Note: every value here is a machine-learned estimate of the named method's result; none was calculated or measured. Some random noise has been added.

According to estimated r2SCAN meta-GGA, the best-site segregation energy for an extra O atom between lattice sites at the SiGe (001) face beneath a layer of NiSi2 (remark: an idealized interface) equals about -0.5 eV.
Method: estimated r2SCAN meta-GGA; property: solute segregation energy (energy with the dopant at its preferred interface site less that with it in the semiconductor); structure: an interstitial Mn atom placed at the ScGe-on-Si (001) interface (remark: an idealized interface); value: -1.8 eV.
Entry for a single Al atom replacing Si at the buried interface of TiSb (relaxed from COD 1531830)-covered SiGe (001) (remark: an idealized interface): estimated r2SCAN meta-GGA interfacial dopant segregation energy = -0.97 eV.
The interfacial segregation energy (energy at the preferred interface site, taking the semiconductor interior as zero) that estimated r2SCAN meta-GGA assigns to the Hf_i defect at the Si (110) face beneath a layer of Er3Si5 (remark: an idealized interface) is about -2.2 eV.
Estimated r2SCAN meta-GGA dopant segregation energy (positive if the dopant prefers the semiconductor interior to every interface site) for interstitial N sitting between the W5Si3 film and the Si (111) surface (remark: an idealized interface): -1.3 eV.
Turning to the RhTe2/Ge (110) heterointerface hosting P at a site normally held by Ge (remark: an idealized interface), the estimated r2SCAN meta-GGA segregation energy (negative when the best interface site is more stable than a site inside the semiconductor) amounts to -0.9 eV.
In the estimated r2SCAN meta-GGA description of an extra C atom between lattice sites at the interface between a-Lu0.8Nb0.2O1.7 and Ge (001) (remark: an idealized interface; a learned potential made the glass), the bulk-to-interface segregation energy is -2.0 eV.
Property: dopant segregation energy (positive if the dopant prefers the semiconductor interior to every interface site); system: substitutional Mg at the buried interface of HfN-covered SiGe (110) (remark: an idealized interface); estimated r2SCAN meta-GGA value: -1.2 eV.
For the interfacial segregation energy (energy at the preferred interface site, taking the semiconductor interior as zero) of substitutional B on the Si site placed at the Gd-on-Si (001) interface (remark: an idealized interface), estimated r2SCAN meta-GGA yields -1.22 eV.
